# Predictions of a model fitted to DFT for known or invented materials

magnesium silicon arsenide (MgSiAs$_{2}$) (I$\bar{4}$2d, no. 122), (001) face, from the bulk band edges by ML-r²SCAN+rVV10 => VBM depth below vacuum 5.59 eV
NiZr$_{2}$O$_{5}$(010) (Pnma, no. 62), from the bulk band edges by ML-HSE => VBM depth below vacuum 7.17 eV
Fe$_{2}$Co$_{3}$BiO$_{9}$(10$\bar{1}$4) (P3$_{1}$21, no. 152), from the bulk band edges by ML-HSE => VBM depth below vacuum 7.07 eV
K$_{4}$GdNp$_{3}$O$_{12}$(001) (C2/m, no. 12), from the bulk band edges by ML-r²SCAN+U => VBM depth below vacuum 3.84 eV